1. Ga7LaNi9Y3Zr2 [Pm]: ML-r2SCAN meta-GGA G 48.1 GPa